amorphous GaSbTe (atomic ratio Ga:Sb:Te = 35:12:53)
functional: ML-r2SCAN+D3
remark: a learned potential made the glass
estimated gap without tail states: 1.29 eV

amorphous Si–Sr–Al–O–N (17.7 at.% Si, 14.7 at.% Sr, 9.7 at.% Al, 44.6 at.% O and 13.3 at.% N)
functional: ML-r2SCAN meta-GGA
remark: a learned potential made the glass
estimated gap with tail states: 3.20 eV